Estimates, from a fitted model

# ML-estimated E_g [eV]; ML-estimated formation enthalpy per atom [eV/atom]; ML-estimated highest phonon frequency [cm-1]; ML-estimated Debye θ [kelvin]
K4Cu4OF10 | 3.04, -2.26, 593, 326
HoV2BiO8 | 2.64, -2.55, 897, 353
Cs6Ga10Ge3S24 | 3.48, -1.07, 458, 222
CsFeSe2 | 0.99, -0.89, 283, 159
Tl0.9In0.85Sn0.15Se2 | 1.68, -0.55, 227, 149
BeAg2SnS3.6O0.4 [I-4] | 2.16, -0.58, 612, 253
RbTlS | 1.93, -0.81, 223, 128
La0.3Bi4.7IO7 | 2.59, -1.36, 612, 200
Bi2Se2.6S0.4 | 0.38, -0.30, 202, 181
SrRb2Se2 | 3.24, -1.68, 139, 169
BaSc2SnO6 | 4.14, -3.20, 734, 497
CaSO3 | 5.92, -2.40, 1032, 411
TlBi0.5Sb0.5Te2 [R-3m] | 0.14, -0.25, 120, 158
RbCsZnS2 | 3.92, -1.32, 322, 183
Gd1.4Y0.6SO2 | 4.58, -3.64, 477, 385
Ga1.95Sn0.05O3 | 4.95, -2.25, 776, 550